glassy W0.69In0.17Ga0.09Zn0.05O2.51 / ML-DFT-r2SCAN (remark: a learned potential made the glass) / static dielectric constant 10
glassy Ga21In17S19Si43 / ML-DFT-r2SCAN (remark: a learned potential made the glass) / static dielectric constant 19
glassy Al0.55Y0.45O1.5 / ML-DFT-r2SCAN (remark: a learned potential made the glass) / static dielectric constant 13
glassy Si0.75Al0.2Ca0.05O1.85 / ML-DFT-r2SCAN (remark: a learned potential made the glass) / static dielectric constant 4.7
glassy H0.45N0.22B0.2C0.13 (1.651 g/cc) / ML-DFT-r2SCAN (remark: a learned potential made the glass) / static dielectric constant 4.4
glassy Ge9Se80Te11 / ML-DFT-r2SCAN (remark: a learned potential made the glass) / static dielectric constant 11
amorphous Hf41La30Al29 oxide / ML-DFT-r2SCAN (remark: a learned potential made the glass) / static dielectric constant 18
amorphous P65Sn17Ge11Al7 oxide / ML-DFT-r2SCAN (remark: a learned potential made the glass) / static dielectric constant 6.2
amorphous As24Sb27Te49 / ML-DFT-r2SCAN (remark: a learned potential made the glass) / static dielectric constant 37
glassy Zr0.31Al0.29Ti0.23Si0.17O1.855 / ML-DFT-r2SCAN (remark: a learned potential made the glass) / static dielectric constant 15
glassy Si0.41B0.24Al0.18La0.17OxNy (N/(N+O) = 0.1) / ML-DFT-r2SCAN (remark: a learned potential made the glass) / static dielectric constant 8
glassy Sr0.9Y0.1O1.05 / ML-DFT-r2SCAN (remark: a learned potential made the glass) / static dielectric constant 14
glassy Al0.81La0.19O1.5 / ML-DFT-r2SCAN (remark: a learned potential made the glass) / static dielectric constant 12
amorphous W30H46C18O6 at 2.348 g/cm³ / ML-DFT-r2SCAN (remark: a learned potential made the glass) / static dielectric constant 13
glassy Hf0.41Al0.33Si0.26O1.835 / ML-DFT-r2SCAN (remark: a learned potential made the glass) / static dielectric constant 11
amorphous In9Se69Te22 / ML-DFT-r2SCAN (remark: a learned potential made the glass) / static dielectric constant 18
glassy Si0.9Hf0.1OxNy (N/(N+O) = 0.43) / ML-DFT-r2SCAN (remark: a learned potential made the glass) / static dielectric constant 6.9
glassy Ta0.51Al0.29Hf0.2O2.11 / ML-DFT-r2SCAN (remark: a learned potential made the glass) / static dielectric constant 15
glassy Zr0.41Si0.31Hf0.18Ba0.1OxNy (N/(N+O) = 0.25) / ML-DFT-r2SCAN (remark: a learned potential made the glass) / static dielectric constant 17
amorphous Sr11Ge6Se83 / ML-DFT-r2SCAN (remark: a learned potential made the glass) / static dielectric constant 11
glassy Si0.85Hf0.15OxNy (N/(N+O) = 0.53) / ML-DFT-r2SCAN (remark: a learned potential made the glass) / static dielectric constant 8
amorphous Ta96Ti4 oxide / ML-DFT-r2SCAN (remark: a learned potential made the glass) / static dielectric constant 20
amorphous Mo59Zr41 oxide / ML-DFT-r2SCAN (remark: a learned potential made the glass) / static dielectric constant 15
glassy In0.41Al0.33Sn0.17Zn0.09O1.54 / ML-DFT-r2SCAN (remark: a learned potential made the glass) / static dielectric constant 13
amorphous Se40Si38W22 oxide / ML-DFT-r2SCAN (remark: a learned potential made the glass) / static dielectric constant 7.4
glassy In0.41Sn0.31Mg0.19Ga0.09O1.56 / ML-DFT-r2SCAN (remark: a learned potential made the glass) / static dielectric constant 15
glassy Ge21S7Se65Te7 / ML-DFT-r2SCAN (remark: a learned potential made the glass) / static dielectric constant 9
amorphous Ge34In9Te57 / ML-DFT-r2SCAN (remark: a learned potential made the glass) / static dielectric constant 28
amorphous H41Ga24Si15O20 at 2.254 g/cm³ / ML-DFT-r2SCAN (remark: a learned potential made the glass) / static dielectric constant 11
glassy Ge57Se9Si12Te22 / ML-DFT-r2SCAN (remark: a learned potential made the glass) / static dielectric constant 21
glassy Ti0.7Sr0.19Y0.11O1.755 / ML-DFT-r2SCAN (remark: a learned potential made the glass) / static dielectric constant 23
glassy Si0.53Te0.42Zr0.05O2 / ML-DFT-r2SCAN (remark: a learned potential made the glass) / static dielectric constant 9